crystal & method & remark & hole barrier from the first layer into the second [eV] \\
\hline
Ge/Al0.4375Ga0.5625As0.9375Sb0.0625 interface grown on Ge(110) & ML-HSE06+SOC & this method failed a lab check & 0.74 \\
ZnSe/In0.4375Ga0.5625As0.25Sb0.75 interface grown on GaSb(001) & ML-HSE06+SOC & this method failed a lab check & -1.14 \\
In0.6875Al0.3125P/GaAs0.75P0.25 interface grown on GaAs(001) & ML-HSE06+SOC & this method failed a lab check & -0.48 \\
In0.75Ga0.25As0.75P0.25/InAs0.5P0.5 interface grown on AlAs(110) & ML-HSE06+SOC & this method failed a lab check & 0.06 \\
GaAs0.3125Sb0.6875/InP interface grown on In0.375Al0.4375Ga0.1875Sb(001) & ML-HSE06+SOC & this method failed a lab check & 0.66 \\
In0.75Al0.1875Ga0.0625As/Al0.625Ga0.375P on AlAs0.625Sb0.375(001) & ML-HSE06+SOC & this method failed a lab check & 0.40 \\
InAs0.125P0.875/In0.0625Al0.9375As on In0.3125Al0.6875As(110) & ML-HSE06+SOC & this method failed a lab check & 0.17 \\
In0.4375Ga0.5625P/In0.4375Al0.3125Ga0.25As interface grown on InP(001) & ML-HSE06+SOC & this method failed a lab check & -0.07 \\
In0.25Al0.75Sb/GaAs0.375Sb0.625 on InP(001) & ML-HSE06+SOC & this method failed a lab check & 0.09 \\
Si0.125Ge0.75Sn0.125/Si0.71875Ge0.28125 interface grown on Si0.75Ge0.25(001) & ML-HSE06+SOC & this method failed a lab check & 0.89 \\
In0.1875Ga0.8125As0.8125P0.1875/AlAs0.75P0.25 interface grown on InP(001) & ML-HSE06+SOC & this method failed a lab check & 0.51 \\
GaAs0.8125P0.1875/Al0.5Ga0.5As0.75Sb0.25 interface grown on Ge(110) & ML-HSE06+SOC & this method failed a lab check & -0.24 \\
Al0.75Ga0.25P/Al0.875Ga0.125As0.5625P0.4375 interface grown on GaAs(110) & ML-HSE06+SOC & this method failed a lab check & -0.13 \\
In0.5Ga0.5P/In0.0625Ga0.9375As0.875P0.125 interface grown on GaAs(001) & ML-HSE06+SOC & this method failed a lab check & -0.44 \\
Si0.4375Ge0.4375Sn0.125/Si0.9375Ge0.0625 interface grown on Si(001) & ML-HSE06+SOC & this method failed a lab check & 0.83 \\
Si0.71875Ge0.25Sn0.03125/Si0.9375Sn0.0625 on Si0.5Ge0.5(001) & ML-HSE06+SOC & this method failed a lab check & 0.08 \\
Al0.9375Ga0.0625Sb/In0.5625Ga0.4375As interface grown on GaSb(110) & ML-HSE06+SOC & this method failed a lab check & 0.13 \\
In0.625Al0.375P/In0.0625Al0.6875Ga0.25Sb on GaSb(110) & ML-HSE06+SOC & this method failed a lab check & -0.71 \\
Si0.84375Ge0.15625/Si0.09375Ge0.90625 interface grown on In0.75Ga0.25P(001) & ML-HSE06+SOC & this method failed a lab check & -0.41 \\
AlN/Mg0.125Cd0.125Zn0.75O on GaN(10−10) & ML-HSE06+SOC & this method failed a lab check & -0.57 \\
In0.5Ga0.5As/In0.625Al0.375As0.8125P0.1875 interface grown on InP(001) & ML-HSE06+SOC & this method failed a lab check & 0.25 \\
InAs/In0.3125Al0.6875As0.875P0.125 on GaSb(110) & ML-HSE06+SOC & this method failed a lab check & 0.13 \\
Zn0.6875Cd0.3125Se/In0.125Al0.875As on Zn0.75Cd0.25Se(001) & ML-HSE06+SOC & this method failed a lab check & -0.48 \\
In0.4375Ga0.5625Sb/In0.5625Al0.4375Sb on InAs(001) & ML-HSE06+SOC & this method failed a lab check & 0.16 \\
In0.875Ga0.125As/In0.25Al0.75Sb interface grown on In0.375Al0.625As(001) & ML-HSE06+SOC & this method failed a lab check & -0.57 \\
GaAs0.625Sb0.375/Al0.1875Ga0.8125As0.5625Sb0.4375 interface grown on GaAs(110) & ML-HSE06+SOC & this method failed a lab check & 0.04 \\
In0.125Ga0.875As/Al0.75Ga0.25As0.5P0.5 interface grown on GaAs(001) & ML-HSE06+SOC & this method failed a lab check & 0.65 \\
Ge/In0.25Al0.75As0.25Sb0.75 interface grown on GaAs(110) & ML-HSE06+SOC & this method failed a lab check & -0.10 \\
In0.625Al0.375As0.3125Sb0.6875/MgS0.5Te0.5 on In0.625Al0.375As(001) & ML-HSE06+SOC & this method failed a lab check & 1.61 \\
In0.75Ga0.25P/In0.25Al0.75As interface grown on InP(001) & ML-HSE06+SOC & this method failed a lab check & -0.04 \\
Cd0.0625Mg0.9375Te/Hg0.4375Mg0.5625Te interface grown on CdTe(001) & ML-HSE06+SOC & this method failed a lab check & -0.47 \\
Zn0.1875Cd0.8125Se/In0.5Al0.25Ga0.25As0.25P0.75 interface grown on InP(001) & ML-HSE06+SOC & this method failed a lab check & -0.42 \\